Values estimated by a neural network for real and hypothetical materials (not calculations):

Mg2CuAuCa2 (P-6m2)
functional: ML-r²SCAN
predicted Eg (with SOC): 0.0 eV

NbNi₂C₂ (I4/mmm)
functional: ML-r²SCAN
spontaneous magnetization: 0.04 T

Ag₂TaNbO₆ (P4/mmm)
functional: ML-r2SCAN shifted to the HSE06 gap
theoretical maximum power conversion efficiency of a 0.5 μm thick solar cell from direct absorption: 2 %

Cr₄MnC₂S (P-6m2)
functional: ML-r²SCAN
longitudinal elastic wave velocity (vl): 6.8 km s⁻¹

Sc₄RhPd₂In (R-3m)
functional: ML-r²SCAN
ρ: 6.8 g/cm^3

MoCd₃Hf₃F₂₀ (P6₃/m)
functional: ML-r²SCAN
E(next same-spin CB) − E(lowest CB): 0.3 eV

Cu₂AgSe₆ (R-3m)
functional: ML-r2SCAN+rVV10
lowest plasmon energy: 18 eV

Sr2Li3AgO4 (C2/m)
functional: ML-r²SCAN
r²SCAN energy gap without spin-orbit interaction: 2.8 eV

SrSnTeO₆ (P312)
functional: ML-r²SCAN
largest squared thickness coupling factor: 0.1 %

Cu₃NaNp₂Te₆ (P-31m)
functional: ML-r2SCAN+rVV10
atomisation energy per atom: 3.9 eV/atom

Ni(001) on Ti5Si3(10−10) (Mn5Si3 structure)
functional: ML-r2SCAN+rVV10
remark: this method failed a lab check
contact angle: 49 °

RbMn₂Mg₂F₉ (R3m)
functional: ML-r²SCAN
energy difference between the first and second conduction bands: 2.2 eV

La2ZnGa (P21/m)
functional: ML-r²SCAN
rms band velocity at the Fermi level: 2.6 ×10⁵ m/s

BaPt5Zn2 (Immm)
functional: ML-r²SCAN
ε2^inter(0.5 eV): 45

Ge₃ZrO₈ (Pnnn)
functional: ML-r2SCAN, of the electrons alone, at long wavelengths
double refraction: 0.09

Ho2O2Se (P-3m1)
functional: ML-r²SCAN
universal anisotropy index A^U: 0.11